Machine-learning estimates for known or invented materials (not calculations)

With ML-r2SCAN with HSE06 band edges, we obtain for vanadium replacing Bi in monoclinic BiB3O6 (P2_1/c) (remark: further charges may be stable) a transition level above valence band (0/-1) of 3.29 eV. With ML-r2SCAN+rVV10 with HSE06 band edges, we obtain for a P monovacancy in tetragonal Be4P2S (I-4m2) (remark: further charges may be stable) a transition level above valence band (0/-1) of 1.85 eV. Calculations on Li replacing Ca in monoclinic Ca5MgTe6 (C2/m) with ML-HSE06 (remark: further charges may be stable) yield a transition level above valence band (0/-1) of 0.06 eV. With ML-DD-RSH-CAM, we obtain for K replacing Ba in monoclinic Ba3LaAl2O8 (P2/c) (remark: further charges may be stable) a transition level above valence band (0/-1) of 1.69 eV. With ML-HSE06, we obtain for Si replacing vanadium in CrVO4-type InVO4 (remark: further charges may be stable) a transition level above valence band (0/-1) of 1.33 eV. Calculations on C on Te's site in Te7As8Se4O (C2) with ML-HSE06 (remark: further charges may be stable) yield a transition level above valence band (0/-1) of 0.19 eV. Calculations on Si on V's site in Zn2VN3 (Cmc21) with ML-HSE06 (remark: further charges may be stable) yield a transition level above valence band (0/-1) of 0.29 eV. Calculations on N vacancy in Ga2CuP7N14 (Imm2) with ML-HSE06 (remark: further charges may be stable) yield a transition level above valence band (0/-1) of 1.97 eV. With ML-HSE06, we obtain for Sn replacing Ga in tetragonal AgGaSiS4 (I-4) (remark: further charges may be stable) a transition level above valence band (0/-1) of 2.21 eV. With ML-r2SCAN with HSE06 band edges, we obtain for N replacing O in monoclinic Zn3O(SO4)2 (P2_1/m) (remark: further charges may be stable) a transition level above valence band (0/-1) of 1.92 eV. With ML-DD-RSH-CAM, we obtain for interstitial Y in monoclinic CaYCuSe3 (P2_1/m) (remark: further charges may be stable) a transition level above valence band (0/-1) of 2.19 eV. Calculations on a Tm monovacancy in cubic TmGaF6 (Fm-3m) with ML-DD-RSH-CAM (remark: further charges may be stable; 4f levels left out) yield a transition level above valence band (0/-1) of 4.47 eV.